Surrogate-model predictions

formula	theory	remark	work of separation per unit area [J m-2]
L12 ScRh3 (100)/L12 VIr3 (111) junction	surrogate r2SCAN+rVV10	-	4.95
orthorhombic CaAg (010)/hexagonal BeO (0001)A junction	surrogate r2SCAN+rVV10	this method failed a lab check: work of separation	1.42
P-6m2 LiPd(0001) on P6/mmm NbB2(0001)	surrogate r2SCAN+rVV10	-	4.14
Pbam Y4C5(100) on P63/mmc Ho(0001)	surrogate r2SCAN+rVV10	-	2.22